ML-r²SCAN+rVV10 gives the Ta (110)–monolayer antimonene interface an unrelaxed interfacial cleavage energy of 1.82 J/m².
ML-r²SCAN+rVV10 gives the Ag (001)/B-terminated W2B (001) interface (remark: this method failed a lab check) a work of separation of 2.39 J/m².
ML-r²SCAN+rVV10 with HSE06 band edges predicts that the SiO2 (100) [P41212]/HfGeTe4 (010) heterojunction has a valence band step from the substrate to the film of -3.92 eV.
ML-r²SCAN+rVV10 gives Si–N glass (66 at.% Si and 34 at.% N, ρ = 2.651 g/cm³) (remark: a learned potential made the glass) a formation energy relative to the pure elements of -0.47 eV/atom.
ML-HSE06+SOC predicts that an InxAl1−xAs (x = 0.125)/In0.6875Ga0.3125As0.375P0.625 heterostructure on a (001) Si0.875Ge0.125 substrate (remark: this method failed a lab check) has a conduction band step from the first layer to the second layer of -0.15 eV.
ML-r²SCAN with hybrid band edges gives a-Hf0.6Ti0.4S2 in contact with 4H-SiC (remark: a learned potential made the glass; this method failed a lab check) a conduction band step from the semiconductor to the insulator of 0.09 eV.
ML-HSE06 hybrid DFT gives tetragonal Li7Ta2TlPbO11 [I4/mmm, #139] an optical permittivity ε_opt of 4.21.
ML-r2SCAN meta-GGA predicts that CsScO2 [P4/nmm] has a bulk modulus K of 54 GPa.
ML-r²SCAN+rVV10 with HSE06 band edges predicts that the Sb (0001)/YF3 (010) interface has an electron Schottky barrier of 3.97 eV.
ML-r²SCAN with HSE06's shift gives amorphous Si93Ca7 oxynitride with 83% N (remark: a learned potential made the glass; this method failed a lab check) a predicted Tauc gap of 4.67 eV.
ML-r2SCAN meta-GGA gives Mg2Si2Ge3 [I213] a bulk modulus K of 64 GPa.
ML-r2SCAN meta-GGA predicts that H-C-Si-N glass (23 at.% C, 18 at.% Si and 11 at.% N, balance H, ρ = 2.273 g/cm³) (remark: a learned potential made the glass) has an ε(0) of 6.14.
ML-HSE06 hybrid DFT predicts that a gallium atom occupying a germanium lattice site in tetragonal GeO2 [P42/mnm, #136] (remark: further charges may be stable) has a trap level Et − Ev (0/-1) of 0.29 eV.
ML-r2SCAN meta-GGA gives CdTe (001) contacted by VSi2 an interfacial energy σ of 1.68 J/m².
ML-r2SCAN meta-GGA gives YAu4 [Imma] a plasma energy ħω_p of 4.60 eV.
ML-r²SCAN+rVV10 with HSE06 band edges predicts that monolayer WSe2 on RuO2(110) (remark: this method failed a lab check) has an electron Schottky barrier of 1.63 eV.
ML-r2SCAN meta-GGA gives an amorphous SiO2–HfO2 dielectric stack incorporating a layer of Mn–Nd–O with cation fractions of 75% Mn and 25% Nd (remark: a learned potential made the glass; this method failed a lab check; the HfO2 is largely crystalline) a shift in threshold voltage of -0.413 V.
ML-r2SCAN meta-GGA gives monoclinic ordered K3Sr0.5Ca0.5P2O8 [P21/m, #11] (T/K = 300) a κ_lat without phonon-isotope scattering of 0.73 W/(m·K).
ML-r²SCAN+rVV10 with HSE06 band edges gives the Au (111)–monolayer PtS2 interface (remark: this method failed a lab check) an electron Schottky barrier of 0.85 eV.
ML-r2SCAN meta-GGA predicts that a-HfO2 with a Be3Zn overlayer, interfacial oxygen 7 nm⁻² (remark: a learned potential made the glass) has a work of separation with slabs frozen at the interface geometry of 3.84 J/m².
ML-r²SCAN+rVV10 with HSE06 band edges predicts that the In (101)/rutile-structured GeO2 (101) interface has an electron Schottky barrier of 0.54 eV.
ML-r2SCAN meta-GGA gives orthorhombic Sr8CaYPd2Pt16 [Cmc21, #36] a plasma energy ħω_p of 2.55 eV.
ML-HSE06 hybrid DFT predicts that monoclinic Sr4Rh2TiO9 [P2/m, #10] has a predicted VBM–CBM gap of 2.87 eV.
ML-r2SCAN meta-GGA gives orthorhombic NbCoB [Pmmn, #59] a bulk modulus K of 263 GPa.